| Crystal | Space group | Case | Functional | Remark | Result |
|---|---|---|---|---|---|
| crystalline MoTaN2 on amorphous HfSiO4 | - | - | ML-DFT-r2SCAN | a learned potential made the glass; this method failed a lab check | effective gate work function φ_m,eff 4.95 eV |
| Pd₂Be | I4/mmm | - | ML-DFT-PBEsol | - | bulk resistivity at room temperature 3.10 uOhm cm |
| Ba₃Hf₂Se₇ | I4/mmm | (100)-oriented surface, from the bulk band edges | ML-r2SCAN+rVV10 | - | ionization potential (IP) 4.87 eV |
| Sr-ended strontium hafnate (101) covered by cobalt(0001) | - | - | ML-r2SCAN+rVV10 | this method failed a lab check | ideal work of separation (W_sep) 1.28 J/m^2 |
| amorphous Hf28Se65Te7 | - | - | ML-r2SCAN+rVV10 | a learned potential made the glass | formation energy E_f -1.18 eV/atom |
| Y₆Mg₄CuSi₄O₂₂ | P4₂/m | - | ML-DFT-r2SCAN | - | heat of formation -3.29 eV/atom |
| barium oxide (100) on strontium telluride (100) | - | - | ML-r2SCAN+rVV10 with HSE06 band edges | - | VBO (BaO − SrTe) -1.17 eV |
| CaAu₈Zn₂ | C2/m | - | ML-DFT-r2SCAN | - | bulk elastic modulus 113 GPa |
| two-layer MnPS₄ | - | - | ML-r2SCAN+rVV10 | this method failed a lab check | interfacial work of separation 0.256 J/m^2 |
| body-centered cubic Nb | - | dilute H impurity | ML-DFT-r2SCAN | - | heat of solution ΔH_sol from the pure element -0.14 eV |
| 1:2 ordered perovskite Ba₃MgNb₂O₉ | - | fluorine at the oxygen position | ML-r2SCAN with HSE06 band edges | further charges may be stable | (+/0) donor level above the valence band 3.91 eV |
| Hf₁₆TlAgAs₃C₉ | P3m1 | - | ML-DFT-PBEsol | - | predicted energy gap 0.00 eV |
| CaZr₀.₅Sn₀.₅O₃/PbZr₀.₅Ti₀.₅O₃ heterostructure grown on CaZrO₃(001) | - | - | an ML model of a dielectric-dependent hybrid+SOC | this method failed a lab check | CBO (PbZr₀.₅Ti₀.₅O₃ − CaZr₀.₅Sn₀.₅O₃) -1.90 eV |
| Re(0001) on Y2O3(110) (bixbyite structure) | - | - | ML-r2SCAN+rVV10 | this method failed a lab check | ideal work of separation (W_sep) 1.46 J/m^2 |
| amorphous Zn40Mg22As21Sn17 oxide | - | - | ML-r2SCAN+rVV10 | a learned potential made the glass | formation energy E_f -1.93 eV/atom |
| MnAl3Cu3O3 | P4/mmm | (102) surface | ML-DFT-r2SCAN | - | work function φ 4.09 eV |